Within ML-HSE06, As1 Ca1 P1 [Cm] is found to have a predicted band gap of 0.11 eV.

NaScS2 [P63/mmc] was studied in ML-r2SCAN (remark: without LO-TO splitting), where its highest zone-center phonon frequency equals 355 cm-1.

Within ML-HSE06 + SOC, the InSb$_{0.5}$P$_{0.5}$/AlSb heterojunction, pseudomorphic on GaSb(001) (remark: this method failed a lab check) is found to have an electron barrier from the first layer into the second of 0.89 eV.

Gd3 O7 Ti1 [P$\bar{1}$] was studied in ML-r2SCAN, where its hole mass equals 3.7 m_e.